crystal & symmetry & functional & unscreened Drude plasma energy [eV] \\
\hline
monoclinic TiS2 & C2/m & ML-r2SCAN+rVV10 & 1.20 \\
Mg2Zr3Zn9Au5 & P6/m & ML-r2SCAN & 3.01 \\
trigonal MoMnInC & P-3m1 & ML-r2SCAN & 3.52 \\
orthorhombic Ce3Au2Ga3 & Cmcm & ML-r2SCAN & 2.15 \\
cubic AuN2 & Pa-3 & ML-r2SCAN & 4.66 \\
hexagonal BaAuSn & P63/mmc & ML-r2SCAN & 3.83 \\
trigonal Ti2CSe2 & P-3m1 & ML-r2SCAN+rVV10 & 2.79 \\
BaMg2RhGa & I4mm & ML-r2SCAN+rVV10 & 4.03 \\